Machine-learning estimates, not calculations

I4/mmm VNi$_{3}$(001) grown on P-3m1 Sm$_{2}$O$_{2}$Se(01-11) by ML-r²SCAN+rVV10 (remark: this method failed a lab check: work of separation) → work of separation 2.2 J/m²
Fd-3m Bi$_{2}$Ir$_{2}$O$_{7}$(100) grown on I4$_{1}$/a CaZnF$_{4}$(001) by ML-r²SCAN+rVV10 (remark: this method failed a lab check: work of separation) → work of separation 0.62 J/m²
La(001) on ReB2(11−20) (rhenium diboride structure) by ML-r²SCAN+rVV10 (remark: this method has passed no lab check, and failed one on pairs that react) → work of separation 3.5 J/m²
P6/mmm SrPd$_{5}$(0001) grown on P6$_{3}$/mmc Nb$_{2}$AlC(0001) by ML-r²SCAN+rVV10 → work of separation 5.42 J/m²
F-43m BP(110) grown on Immm RbO(011) by ML-r²SCAN+rVV10 → work of separation 0.53 J/m²
Pm-3m YbIn(110) on P6/mmm ThIr5(10-10) by ML-r²SCAN+rVV10 → work of separation 3.59 J/m²
Ca(111) on BaF2(110) (fluorite structure) by ML-r²SCAN+rVV10 (remark: this method failed a lab check: a work of adhesion's change between two substrates) → work of separation 0.62 J/m²
RuAl(111) [Pm-3m] on top of Cs2PtCl6(111) [Fm-3m] by ML-r²SCAN+rVV10 (remark: this method failed a lab check: work of separation) → work of separation 1.13 J/m²
I4/mmm TiGa3(101) on I-4 Ni3P(101) by ML-r²SCAN+rVV10 → work of separation 3.45 J/m²
I-42d SiO$_{2}$(100) grown on F-43m CuCl(100) by ML-r²SCAN+rVV10 → work of separation 1.63 J/m²
K(110)/MoB$_{2}$(10−14) interface by ML-r²SCAN+rVV10 (remark: this method has passed no lab check, and failed one on pairs that react) → work of separation 1.3 J/m²
R-3 TiNb$_{3}$O$_{6}$(10-11) grown on I-42d CuGaSe$_{2}$(110) by ML-r²SCAN+rVV10 → work of separation 0.93 J/m²
P4$_{2}$/mnm TaO$_{2}$(100) grown on Pm-3m Ti$_{3}$InN(111) by ML-r²SCAN+rVV10 → work of separation 2.94 J/m²
P4$_{1}$32 Nb$_{3}$Al$_{2}$C(100) grown on P-6m2 MoP(10-10) by ML-r²SCAN+rVV10 → work of separation 3.26 J/m²
Cmc21 Si2N2O(010) on R-3m KNdTe2(10-14) by ML-r²SCAN+rVV10 → work of separation 1.46 J/m²
Im-3m Ta(100) grown on Pbcn V$_{2}$C(111) by ML-r²SCAN+rVV10 → work of separation 4.84 J/m²
Pnma HfSi(110) grown on Cmcm BaPd(111) by ML-r²SCAN+rVV10 → work of separation 1.86 J/m²
P6$_{3}$/mmc ZrNi$_{3}$(10-10) grown on Fm-3m TiC(100) by ML-r²SCAN+rVV10 → work of separation 3.24 J/m²
Pm-3m MgAu(110) grown on P-43m Cu$_{3}$NbSe$_{4}$(110) by ML-r²SCAN+rVV10 (remark: this method failed a lab check: work of separation) → work of separation 0.94 J/m²
P6/mmm YbSi$_{2}$(11-20) grown on P6$_{3}$/mmc BN(0001) by ML-r²SCAN+rVV10 (remark: this method failed a lab check: work of separation) → work of separation 0.48 J/m²
Fddd TiSi$_{2}$(010) grown on Cmcm YSi(010) by ML-r²SCAN+rVV10 → work of separation 2.2 J/m²
C2/m TiO(20-1) grown on P4/nmm LaOBr(001) by ML-r²SCAN+rVV10 (remark: this method failed a lab check: work of separation) → work of separation 0.63 J/m²
Cmcm LaRh(010) grown on Pbcn FeAl$_{3}$Si$_{2}$(110) by ML-r²SCAN+rVV10 → work of separation 1.99 J/m²
P6$_{3}$/mmc CuScO$_{2}$(10-10) grown on C2/c ZrMo$_{2}$O$_{8}$(20-1) by ML-r²SCAN+rVV10 → work of separation 1.01 J/m²
Pm-3m ScPt$_{3}$(100) grown on Fm-3m Ca(100) by ML-r²SCAN+rVV10 → work of separation 3.43 J/m²
P6$_{3}$/mmc Pt$_{2}$B(10-10) grown on P6$_{3}$/mmc V$_{2}$AlC(0001) by ML-r²SCAN+rVV10 → work of separation 5.18 J/m²
Pnma NiGe(101) grown on Pm-3m CsCl(110) by ML-r²SCAN+rVV10 (remark: this method failed a lab check: work of separation) → work of separation 0.38 J/m²
P6$_{3}$/mmc V$_{2}$AlC(0001) grown on I-42d AgGaTe$_{2}$(101) by ML-r²SCAN+rVV10 (remark: this method failed a lab check: work of separation) → work of separation 2.73 J/m²
F-43m CdTe(110) on Pm-3m TlBr(110) by ML-r²SCAN+rVV10 → work of separation 0.27 J/m²
Pm-3m FeNi$_{3}$(110) grown on P4$_{2}$/nmc ZrO$_{2}$(100) by ML-r²SCAN+rVV10 (remark: this method failed a lab check: work of separation) → work of separation 2.53 J/m²
I4/mcm Hf$_{2}$Si(101) grown on P6$_{3}$/mcm Y$_{5}$Ge$_{3}$(10-10) by ML-r²SCAN+rVV10 → work of separation 3.03 J/m²
I4/mmm Sr$_{4}$As$_{2}$O(001) grown on I4/mmm OsAl$_{2}$(001) by ML-r²SCAN+rVV10 → work of separation 1.16 J/m²